In place of calculations or measurements, all entries below give a machine-learned model's estimate of what the named method would yield. Some random noise has been added.

The neutral-pair binding energy (positive when the pair is more stable than its separate neutral parts) for Ag at a site normally held by Ge adjacent to a single O atom replacing Si in SiGe, ordered as zinc blende (the real alloy is random), according to estimated HSE06, is 2.2 eV.
The complex binding energy (sum of the two neutral formation energies minus that of the neutral pair) for the first-neighbour pair formed by an empty Ge lattice site and substitutional Bi on the Ge site in SiGe, ordered as zinc blende (the real alloy is random), according to estimated HSE06, is 2.3 eV.
The estimated r2SCAN prediction for the dopant segregation energy of ErSi on Ge(001) with Be at a site normally held by Ge at the interface (remark: an idealized interface) is -0.7 eV.
With exchange and correlation described by estimated r2SCAN+rVV10, the relaxed separation energy per unit area for B-ended TiB2(0001) (aluminium diboride structure) covered first with 12.6 F atoms per square nanometre and then with Au(111) (remark: this method has passed no lab check, and failed one on pairs that react) is about 0.5 J/m².
Density functional theory with estimated r2SCAN puts the relaxed separation work (lower of the values for leaving the impurity on the film or on the substrate) for Sn(100) on FeB-type TiSi(001) with an amount of C equivalent to 1/4 ML where the two meet (remark: not checked against measurements) at about 1.18 J/m2.
Applied to substitutional Cl on the S site in the first coordination shell of the Cr_i defect in zinc-blende ZnS, estimated HSE06 gives the neutral binding energy (referenced to the two isolated neutral defects, positive if pairing is favoured) as 0.5 eV.
Estimated interstitial binding energy (relative to the existing neutral cluster and a distant neutral interstitial, positive if bound) for Si containing interstitial Sc attached to the vacancy-dopant cluster B4V (estimated HSE06): about 4.1 eV.
In the estimated HSE06 description of a substitutional Sn atom and an interstitial Na atom on neighbouring sites in Ge (Fd-3m), the binding energy (cost of moving the two defects far apart, all species neutral) is 0.1 eV.
The table lists the estimated r2SCAN+rVV10 film-substrate work of separation (including relaxation, with the impurity remaining on the surface where it is more stable) for tetragonal zirconia-type HfO2(001) coated with Rh(111), with 2.6 atoms of N per square nanometre at the boundary (remark: this method failed a lab check: a work of adhesion's change between two substrates) as 1.52 J/m2.
Property: interface segregation energy (lowest-energy interface site minus semiconductor bulk site); system: the Pt3Si/SiGe(001) heterointerface hosting the Zn_i defect (remark: an idealized interface); estimated r2SCAN value: about -2.6 eV.
Going by estimated r2SCAN, the segregation energy for a single Zn interstitial at the plane of contact between YRh2 and SiGe(001) (remark: an idealized interface) should be -2.0 eV.
For the interface segregation energy (referenced to the dopant inside the semiconductor, negative if the best interface site attracts it) for Te occupying one Si site at the buried interface of RhGa-covered Si(111) (remark: an idealized interface), the estimated r2SCAN value is about -1.57 eV.
For SiGe, ordered as zinc blende (the real alloy is random) containing Ba at a site normally held by Ge and P substituting for Si as nearest neighbours (remark: all defects neutral), we find the estimated HSE06 pair binding energy to be 2.28 eV.
What does estimated HSE06 give for the binding energy (neutral pair relative to its separate neutral parts, positive if bound) of N on the O sublattice and one P atom in place of a host Zr atom side by side in ZrO2? 3.79 eV.
With estimated r2SCAN, the interfacial dopant segregation energy for an interface between Zr3Cu4Si2 and Si(110) containing the N_Si substitutional defect (remark: an idealized interface) is -2.9 eV.
What does estimated HSE06 give for the incremental interstitial binding energy of an extra Ag atom between lattice sites held at a dopant-vacancy complex of composition Be3V in silicon (remark: all defects neutral)? 3.5 eV.
Estimated segregation energy (energy change on moving the dopant from inside the semiconductor to its most stable interface site) for an extra Pd atom between lattice sites at the interface of SiGe(110) with an overlayer of ScGe (remark: an idealized interface) (estimated r2SCAN): about -1.33 eV.
[estimated HSE06] The total binding energy (energy released on assembling the neutral cluster from isolated neutral defects) for the vacancy-centred Be2Sb2V cluster in silicon is 6.9 eV.
